Formula  Space group  Case  Functional  Remark  Result
Na2SN4  Fddd  (112) surface, from the bulk band edges  ML-HSE06  -  valence band maximum below the vacuum level 5.69 eV
AlCaAtO6  P-31c, trigonal  O_Al center  ML-HSE06  further charges may be stable  transition level ε(+/0) measured from the VBM 1.75 eV
Pd12Ni3Ti2Zr  P-3m1, trigonal  -  ML-r2SCAN  -  α_V/3 at room temperature 11.7 10⁻⁶/K
La2OTe2  Ibam, orthorhombic  O_i center  ML-r²SCAN+rVV10 with HSE06 band edges  further charges may be stable  transition level ε(+/0) measured from the VBM 0.06 eV
NbCoLaCaO6  Pc, monoclinic  -  ML-r²SCAN+U  -  hole effective mass m_h* 8.4 m_0
film of crystalline WZrN2 on a-Al2O3  -  -  ML-r2SCAN  a learned potential made the glass  unrelaxed work of separation 1.33 J m⁻²
orthorhombic La4O4Se3 (010)/cubic Si (110) heterostructure, fit 3  -  -  ML-r²SCAN+rVV10 with HSE06 band edges  -  valence band offset E_v(La4O4Se3) − E_v(Si) -1.05 eV
YCaSi2Te6  R3, rhombohedral  (2-1-13) facet  ML-BEEF-vdW, on RPBE's structures  -  H adsorption energy (BEEF-vdW) 0.05 eV
Pu2CuRbS4  Cm, monoclinic  -  ML-r2SCAN  -  hole effective mass m_h* 2.28 m_0
amorphous C51Mo41Ba8 oxynitride with 24% N  -  -  ML-r²SCAN+rVV10  a learned potential made the glass  Young's modulus E 55 GPa
Mg0.9375Cd0.0625Se/In0.375Al0.625As0.875Sb0.125 interface (substrate: InP(001))  -  -  ML-HSE06 + spin-orbit coupling  this method failed a lab check  valence band offset E_v(Cd0.0625Mg0.9375Se) − E_v(In0.375Al0.625As0.875Sb0.125) -1.69 eV
crystalline V3NbC4 on amorphous Al2O3 with 4.5 O/nm² between them  -  -  ML-r2SCAN  a learned potential made the glass; this method failed a lab check  gate electrode EWF 4.13 eV
Al2InAu6  C2/c, monoclinic  (10-1) facet  ML-r²SCAN+rVV10  -  work function 4.63 eV
Mo4Zn3EuS12  Im-3, cubic  -  ML-HSE06  -  predicted band gap 0.00 eV
TiAlGdO5  P-1, triclinic  T/K = 300  ML-r²SCAN+U  -  lattice contribution to thermal conductivity in the isotopically pure limit 5.1 W m-1 K-1
film of Co (0001) on ScB2 (10−11)  -  -  ML-r²SCAN+rVV10  this method failed a lab check  separation work 3.67 J m⁻²